InAs/InAs1−xPx (x = 0.1875) heterojunction grown on In0.375Al0.625Sb(001) by ML-HSE06 with spin–orbit coupling (remark: this method failed a lab check) => conduction band offset (InAs0.8125P0.1875 relative to InAs) 0.10 eV